Machine-learning estimates, not calculations

With surrogate HSE06, we obtain for the Ca$_\text{La}$–W$_\text{La}$ center in rhombohedral LAO (remark: shallow levels aren't counted) a (2-/-) thermodynamic transition level above the valence band edge of 4.91 eV.
Calculations on the Na$_\text{Si}$–S$_\text{O}$ center in zircon-type hafnium silicate with estimated HSE06 (remark: shallow levels aren't counted) yield a (-/+) thermodynamic transition level above the valence band edge of 2.7 eV.
With estimated HSE06, we obtain for the Ba$_\text{Zn}$–Y$_\text{In}$ center in IGZO (InGaZnO$_4$) in P2/m, #10 (an ordered alloy) (remark: shallow levels aren't counted) a (+/2+) thermodynamic transition level above the valence band edge of 0.16 eV.
Calculations on the Re$_\text{Hf}$–Ta$_\text{Hf}$ center in ordered Hf$_{0.5}$Zr$_{0.5}$O$_2$ in Pc, #7 (an ordered alloy) with ML-estimated HSE06 (remark: shallow levels aren't counted) yield a (4-/3-) thermodynamic transition level above the valence band edge of 5.29 eV.
With estimated HSE06, we obtain for the B$_\text{Si}$–Sn$_\text{Si}$ center in sinoite (disilicon dinitride oxide) (remark: shallow levels aren't counted) a (-/0) thermodynamic transition level above the valence band edge of 1.19 eV.
Calculations on the Se$_\text{O}$–K$_\text{i}$ center in monoclinic zirconium dioxide with ML-HSE06 (remark: shallow levels aren't counted) yield a (+/3+) thermodynamic transition level above the valence band edge of 1.54 eV.
With surrogate HSE06, we obtain for In on W's site next to interstitial Cr in 2H-WSe2 in P63/mmc (remark: shallow levels aren't counted) a (-/0) thermodynamic transition level above the valence band edge of 1.32 eV.
Calculations on the As$_\text{O}$–Ca$_\text{In}$ center in bixbyite indium(III) oxide with estimated HSE06 (remark: shallow levels aren't counted) yield a (0/2+) thermodynamic transition level above the valence band edge of 2.18 eV.
Calculations on the Ga$_\text{P}$–O$_\text{P}$ center in zinc-blende indium phosphide in F$\bar{4}$3m, #216 with surrogate HSE06 (remark: shallow levels aren't counted) yield a (-/0) thermodynamic transition level above the valence band edge of 0.86 eV.
With ML-estimated HSE06, we obtain for the P$_\text{Al}$–Be$_\text{i}$ center in w-aluminum nitride (remark: shallow levels aren't counted) a (+/2+) thermodynamic transition level above the valence band edge of 3.4 eV.
Calculations on the Sb$_\text{Ga}$–Si$_\text{Ga}$ center in zinc-blende gallium arsenide in F$\bar{4}$3m, #216 with ML-HSE06 (remark: shallow levels aren't counted) yield a (+/2+) thermodynamic transition level above the valence band edge of 1.24 eV.
With estimated HSE06, we obtain for the Ca$_\text{La}$–Cu$_\text{La}$ center in hexagonal lanthana in P$\bar{3}$m1, #164 (remark: shallow levels aren't counted) a (3-/2-) thermodynamic transition level above the valence band edge of 2.03 eV.
With surrogate HSE06, we obtain for the Te$_\text{O}$–Li$_\text{i}$ center in B1 magnesium oxide (remark: shallow levels aren't counted) a (3+/5+) thermodynamic transition level above the valence band edge of 0.11 eV.
Calculations on the Ge$_\text{C}$–O$_\text{i}$ center in carbon (C) in Fd$\bar{3}$m, #227 with ML-estimated HSE06 (remark: shallow levels aren't counted) yield a (0/+) thermodynamic transition level above the valence band edge of 0.24 eV.
With surrogate HSE06, we obtain for the Ta$_\text{Y}$–Cl$_\text{i}$ center in C-type yttria (remark: shallow levels aren't counted) a (2+/3+) thermodynamic transition level above the valence band edge of 1.51 eV.
With estimated HSE06, we obtain for the Te$_\text{Si}$–Cu$_\text{i}$ center in diamond cubic silicon in Fd$\bar{3}$m, #227 (remark: shallow levels aren't counted) a (2+/3+) thermodynamic transition level above the valence band edge of 0.15 eV.
Calculations on the Cu$_\text{Hf}$–H$_\text{i}$ center in monoclinic hafnia with estimated HSE06 (remark: shallow levels aren't counted) yield a (0/+) thermodynamic transition level above the valence band edge of 0.59 eV.
Calculations on the C$_\text{S}$–Hf$_\text{Mo}$ center in 2H-molybdenum disulphide in P6$_3$/mmc, #194 with ML-HSE06 (remark: shallow levels aren't counted) yield a (-/0) thermodynamic transition level above the valence band edge of 0.33 eV.
With ML-HSE06, we obtain for the V$_\text{Zn}$–Ni$_\text{i}$ center in zinc-blende ZnSe in F$\bar{4}$3m, #216 (remark: shallow levels aren't counted) a (0/2+) thermodynamic transition level above the valence band edge of 0.06 eV.
Calculations on the Zr$_\text{Be}$–O$_\text{i}$ center in alpha-beryllium oxide with ML-estimated HSE06 (remark: shallow levels aren't counted) yield a (2-/0) thermodynamic transition level above the valence band edge of 7.35 eV.
Calculations on the Ni$_\text{In}$–F$_\text{i}$ center in CuAu-I ordered In$_{0.5}$Ga$_{0.5}$As in P$\bar{4}$m2, #115 (an ordered alloy) with ML-HSE06 (remark: shallow levels aren't counted) yield a (-/0) thermodynamic transition level above the valence band edge of 0.48 eV.
Calculations on the As$_\text{Ge}$–Ge$_\text{i}$ center in diamond-cubic germanium with ML-estimated HSE06 (remark: shallow levels aren't counted) yield a (0/+) thermodynamic transition level above the valence band edge of 0.62 eV.
With ML-estimated HSE06, we obtain for the La$_\text{Al}$–Nb$_\text{Al}$ center in corundum (aluminum oxide) (remark: shallow levels aren't counted) a (+/2+) thermodynamic transition level above the valence band edge of 3.87 eV.
With estimated HSE06, we obtain for the Cl$_\text{O}$–Ge$_\text{Zn}$ center in wurtzite zinc oxide in P6$_3$mc, #186 (remark: shallow levels aren't counted) a (+/3+) thermodynamic transition level above the valence band edge of 1.71 eV.
Calculations on the Cl$_\text{O}$–Re$_\text{Sc}$ center in cubic scandia in Ia$\bar{3}$, #206 with surrogate HSE06 (remark: shallow levels aren't counted) yield a (-/0) thermodynamic transition level above the valence band edge of 4.86 eV.
Calculations on Mg on Sn's site next to Ti on Sn's site in rutile SnO2 in P42/mnm with surrogate HSE06 (remark: shallow levels aren't counted) yield a (+/2+) thermodynamic transition level above the valence band edge of 0.05 eV.
Calculations on Y on Ga's site next to interstitial Ni in wurtzite GaN in P63mc with surrogate HSE06 (remark: shallow levels aren't counted) yield a (0/+) thermodynamic transition level above the valence band edge of 1.87 eV.
With ML-predicted HSE06, we obtain for the Br$_\text{O}$–Ca$_\text{Si}$ center in low quartz (silica) (remark: shallow levels aren't counted) a (+/2+) thermodynamic transition level above the valence band edge of 0.32 eV.
Calculations on the Al$_\text{W}$–O$_\text{S}$ center in tungstenite (tungsten disulfide) in P6$_3$/mmc, #194 with ML-predicted HSE06 (remark: shallow levels aren't counted) yield a (2-/-) thermodynamic transition level above the valence band edge of 0.62 eV.
Calculations on the C$_\text{O}$–Nb$_\text{Ge}$ center in rutile germania with estimated HSE06 (remark: shallow levels aren't counted) yield a (0/+) thermodynamic transition level above the valence band edge of 1.84 eV.
With surrogate HSE06, we obtain for Na on Ca's site next to interstitial Cu in CaF2 in Fm-3m (remark: shallow levels aren't counted) a (0/+) thermodynamic transition level above the valence band edge of 3.87 eV.
With ML-estimated HSE06, we obtain for the F$_\text{C}$–K$_\text{C}$ center in 4H-silicon carbide in P6$_3$mc, #186 (remark: shallow levels aren't counted) a (3+/4+) thermodynamic transition level above the valence band edge of 0.14 eV.